Rough figures, taken from calculations and perturbed at random.

The predicted hole barrier from In2Se3-down into BiTeBr for the 2D heterostructure BiTeBr/In2Se3-down (remark: this method failed a lab check: barrier for holes), using approximate r2SCAN+rVV10 with HSE06 band edges, is 1.2 eV.
The predicted hole barrier from WS2 into PdS2 for the 2D heterostructure PdS2/WS2 (remark: this method failed a lab check: barrier for holes), using approximate r2SCAN+rVV10 with HSE06 band edges, is -0.10 eV.
For the hole barrier from ZrSe3 into WSeS of the 2D heterostructure WSeS/ZrSe3 (remark: this method failed a lab check: barrier for holes), approximate r2SCAN+rVV10 with HSE06 band edges yields 0.03 eV.
For the hole barrier from ZrNCl into SnS of SnS on ZrNCl (remark: unreliable, as it has next to no gap; this method failed a lab check: barrier for holes), approximate r2SCAN+rVV10 with HSE06 band edges yields about -1.98 eV.
In the approximate r2SCAN+rVV10 with HSE06 band edges description of PdS2 on HfSe2 (remark: this method failed a lab check: barrier for holes), the hole barrier from HfSe2 into PdS2 is about 0.31 eV.
The approximate r2SCAN+rVV10 with HSE06 band edges functional places the hole barrier from BiTeCl into PtSe2 for PtSe2 on BiTeCl (remark: this method failed a lab check: barrier for holes) at about -1.14 eV.
